Estimated by a model fitted to DFT

Formula & Method & W$_{sep}$ [J/m²] \\
\hline
film of BaAg$_{5}$(10$\bar{1}$0) [P6/mmm] on PtTe$_{2}$(0001) [P$\bar{3}$m1] & ML-predicted r2SCAN+rVV10 & 1.13 \\